SrTl2VBr6 in P-1 was studied in ML-r2SCAN+U+rVV10, where its electron effective mass m* equals 1.07 m_0.
Al4 Cu2 La1 Ni1 in R-3m was studied in ML-r²SCAN, where its bulk modulus K equals 99 GPa.